Ba2Cu2Te2S in C2/m
functional: ML-GW (G0W0 from r2SCAN)
estimated energy band gap: 1.46 eV

Ge$_{0.9375}$Sn$_{0.0625}$/Al$_{0.5}$Ga$_{0.5}$As heterostructure on a (001) GaAs substrate
functional: ML-HSE06 + SOC
remark: this method failed a lab check
conduction band offset ΔE$_{c}$ (positive if lower in the first layer): 0.35 eV

MgAl$_{2}$Se$_{4}$(0001) (R-3m) on CaPdF$_{6}$(01-12) (R-3)
functional: ML-r2SCAN+rVV10
remark: this method failed a lab check
work of separation: 0.28 J/m2

BaGa4O7 in P-6
functional: ML-r2SCAN meta-GGA
remark: without LO-TO splitting
ω$_{max}$(Γ): 807 1/cm

crystalline TaZrC2 on amorphous ZrO2 with 2 O/nm² between them
functional: ML-r2SCAN meta-GGA
remark: a learned potential made the glass; this method failed a lab check
Φ$_{m}$,eff: 4.66 eV

tetragonal CuCd$_{2}$AlSe$_{4}$ in I-4, substitutional N impurity at the Se site, in the growth that favours it most
functional: ML-r2SCAN+rVV10 with HSE06 band edges
remark: further charges may be stable
E$_{form}$ (E$_{F}$ at midgap): 2.83 eV

La$_{0.5}$Bi$_{0.5}$Lu$_{0.5}$Y$_{0.5}$O$_{3}$/NaTa$_{0.5}$Sb$_{0.5}$O$_{3}$ heterostructure on a (001) PbZrO$_{3}$ substrate
functional: an ML model of a dielectric-dependent hybrid + SOC
remark: this method failed a lab check
valence band offset ΔE$_{v}$ (positive if lower in the second layer): 0.99 eV

PtTe$_{2}$ on an AlN(10-10) substrate
functional: ML-r2SCAN meta-GGA
interface energy E$_{int}$: 2.17 J/m2

Sc2GeO5 in C2/c
functional: ML-HSE06 hybrid DFT
electronic dielectric constant: 3.47

MgAl$_{2}$O$_{4}$(110) (Fd-3m) on PbS(111) (Fm-3m)
functional: ML-r2SCAN+rVV10
remark: this method failed a lab check
work of separation: 0.67 J/m2

CuSe$_{2}$ on a Si(111) substrate, with Te segregation
functional: ML-r2SCAN meta-GGA
interface energy E$_{int}$: 0.16 J/m2

trigonal In$_{2}$BiS in P-3m1, (10-11) slab
functional: ML-r2SCAN+rVV10
surface energy σ: 0.40 J/m2

monoclinic Y$_{4}$Sc$_{2}$MnCr$_{3}$S$_{19}$ in Cm
functional: ML-r2SCAN meta-GGA
remark: without LO-TO splitting
ω$_{max}$(Γ): 402 1/cm

orthorhombic Cd$_{3}$PI$_{3}$ in Cmc2$_{1}$
functional: ML-r2SCAN+D4
bulk modulus B: 21.9 GPa

tetragonal Co$_{4}$Zn$_{3}$ in I4/mmm, (100) slab
functional: ML-DFT-LDA
electron work function: 4.60 eV

trigonal Cd$_{2}$BeTe$_{3}$ in P3m1
functional: ML-r2SCAN meta-GGA
ε$_{elec}$ from r2SCAN: 7.44

tetragonal PdAuIn in I4mm, (001) slab
functional: ML-r2SCAN+D4
surface energy σ: 1.13 J/m2

TlCuPaS3 in Cmcm
functional: ML-r2SCAN meta-GGA
estimated energy band gap: 0.66 eV

rhombohedral Sn$_{7}$WO$_{16}$ in R-3
functional: ML-r2SCAN meta-GGA
formation enthalpy: -1.81 eV per atom

melt-quenched amorphous S-Ga-Ge (34 at.% Ga and 24 at.% Ge, balance S)
functional: ML-r2SCAN with HSE06's shift
remark: a learned potential made the glass; this method failed a lab check
estimated optical band gap E$_{g}$ from the Tauc plot: 1.13 eV

amorphous Hf$_{0.8}$Y$_{0.2}$O$_{1.63}$N$_{0.18}$/1L-WSe$_{2}$
functional: ML-r2SCAN with hybrid band edges
remark: a learned potential made the glass; this method failed a lab check
conduction band offset (CBO, the insulator relative to the semiconductor): 1.85 eV

monoclinic Li$_{3}$TaO$_{4}$ in C2/c, substitutional W impurity at the Ta site, in the growth that favours it most
functional: ML-r2SCAN with HSE06 band edges
remark: further charges may be stable
E$_{form}$ (E$_{F}$ at midgap): -0.27 eV

monoclinic Y$_{6}$C$_{2}$SeS$_{3}$ in C2/m
functional: ML-r2SCAN meta-GGA
bulk modulus B: 101 GPa

NaNbSe2 in P63/mmc, (0001) surface
functional: ML-r2SCAN+D4
surface energy σ: 0.73 J/m2

tetragonal Ni$_{3}$ZnO$_{7}$ in P4/m
functional: ML-r2SCAN meta-GGA
shear modulus of elasticity: 44.7 GPa

monolayer BiOCl on Cr(110)
functional: ML-r2SCAN+rVV10 with HSE06 band edges
remark: this method failed a lab check
n-type Schottky barrier: -0.29 eV

amorphous Sc$_{0.8}$Ga$_{0.2}$O$_{1.5}$/GaN
functional: ML-r2SCAN with hybrid band edges
remark: a learned potential made the glass; this method failed a lab check
conduction band offset (CBO, the insulator relative to the semiconductor): 1.60 eV

Na$_{0.5}$Ag$_{0.5}$NbO$_{3}$/KNbO$_{3}$ heterostructure on a (001) SrTiO$_{3}$ substrate
functional: an ML model of a dielectric-dependent hybrid + SOC
remark: this method failed a lab check
conduction band offset ΔE$_{c}$ (positive if lower in the first layer): -0.24 eV

Tl-doped Cu at 500 K
functional: ML-r2SCAN meta-GGA
segregation free energy at grain boundaries (ΔF$_{seg}$): -0.75 eV

orthorhombic TiW in Cmmm, neutral Ti vacancy, Ti-rich
functional: ML-r2SCAN meta-GGA
formation enthalpy: 2.90 eV

orthorhombic Cu$_{2}$CrS$_{4}$ in Pmc2$_{1}$
functional: ML-r2SCAN meta-GGA
bulk resistivity at room temperature: 98 micro-ohm cm

amorphous Zn66Lu20In14 oxide
functional: ML-r2SCAN meta-GGA
remark: a learned potential made the glass
static dielectric constant: 13.9